# Surrogate-model predictions for materials that may not exist (not first-principles results)

SrHf3N4 (No. 194), neutral N vacancy, N-rich by ML-DFT (r2SCAN) => energy of formation 3.88 eV
La2Ag2Te3Se (No. 36), neutral Ag vacancy, Ag-rich by ML-r2SCAN+rVV10 => energy of formation 0.48 eV
Ba2ErTaO6 (P21/c), neutral O vacancy, O-rich by ML-DFT (r2SCAN) => energy of formation 7.09 eV
In2GeSe (No. 166), neutral Se vacancy, Se-rich by ML-DFT (r2SCAN) => energy of formation 2.38 eV
La4Zn4Ni3As8Au (No. 12), neutral Au vacancy, Au-rich by ML-DFT (r2SCAN) => energy of formation 0.35 eV
Ti6Ga2B (No. 123), neutral B vacancy, B-rich by ML-DFT (r2SCAN) => energy of formation 1.85 eV
Mn17Se15 (No. 221), neutral Se vacancy, Se-rich by ML-DFT (r2SCAN) => energy of formation 3.18 eV
TlAgTe (No. 62), neutral Tl vacancy, Tl-rich by ML-r2SCAN+rVV10 => energy of formation 1.01 eV
IrTeSe2 (No. 1), neutral Ir vacancy, Ir-rich by ML-DFT (r2SCAN) => energy of formation 1.85 eV
HfCo6Ga5 (No. 65), neutral Ga vacancy, Ga-rich by ML-DFT (r2SCAN) => energy of formation 1.68 eV
LaNi2Zn2 (No. 123), neutral Ni vacancy, Ni-rich by ML-DFT (r2SCAN) => energy of formation 0.75 eV
Tl2Ni3Se4 (No. 69), neutral Se vacancy, Se-rich by ML-r2SCAN+rVV10 => energy of formation 2.15 eV
Nb3B4 (No. 71), neutral Nb vacancy, Nb-rich by ML-DFT (r2SCAN) => energy of formation 3.11 eV
Y3VO5(OH)3 (No. 11), neutral vanadium vacancy, V-rich by ML-DFT (r2SCAN) => energy of formation 5.55 eV
CaMgV2O4 (No. 166), neutral O vacancy, O-rich by ML-r2SCAN+U => energy of formation 6.49 eV
SrZnGe (P63/mmc), neutral Ge vacancy, Ge-rich by ML-DFT (r2SCAN) => energy of formation 2.73 eV
ZrRu2O7 (No. 15), neutral O vacancy, O-rich by ML-DFT (r2SCAN) => energy of formation 2.42 eV
HfGeS3 (No. 148), neutral S vacancy, S-rich by ML-HSE06+D3 => energy of formation 3.16 eV
Na4Ag2BeBr8 (No. 12), neutral Ag vacancy, Ag-rich by ML-r2SCAN+rVV10 => energy of formation 0.90 eV
ScC (scandium monocarbide) (No. 225), neutral C vacancy, C-rich by ML-DFT (r2SCAN) => energy of formation -0.60 eV
La3TaO7 (No. 2), neutral Ta vacancy, Ta-rich by ML-DFT (r2SCAN) => energy of formation 16.05 eV
Na2AgGdBr6 (No. 5), neutral Gd vacancy, Gd-rich by ML-r2SCAN+rVV10 => energy of formation 9.71 eV
KNa2Zr15N21 (No. 146), neutral N vacancy, N-rich by ML-DFT (r2SCAN) => energy of formation 2.43 eV
CaY3CuAs3GaSi3 (P63/mmc), neutral Cu vacancy, Cu-rich by ML-DFT (r2SCAN) => energy of formation 0.94 eV
ordered GeS0.25Se0.75 (No. 160), neutral Se vacancy, Se-rich by ML-r2SCAN+rVV10 => energy of formation 2.10 eV
UTiN2 (No. 166), neutral N vacancy, N-rich by ML-DFT (r2SCAN) => energy of formation 4.00 eV
AlCo3Ge7 (R-3c), neutral Al vacancy, Al-rich by ML-DFT (r2SCAN) => energy of formation 1.45 eV
LiGaTe2 (I-42d), neutral Ga vacancy, Ga-rich by ML-r2SCAN+rVV10 => energy of formation 3.24 eV
TaCu4Zn5 (No. 123), neutral Zn vacancy, Zn-rich by ML-DFT-PBEsol => energy of formation 1.02 eV
CaBi2O4 (No. 139), neutral Ca vacancy, Ca-rich by ML-DFT (r2SCAN) => energy of formation 7.92 eV
PtFeRh4Se8 (No. 216), neutral Se vacancy, Se-rich by ML-DFT (r2SCAN) => energy of formation 2.41 eV
RuSe (Fm-3m), neutral Se vacancy, Se-rich by ML-DFT (r2SCAN) => energy of formation 2.50 eV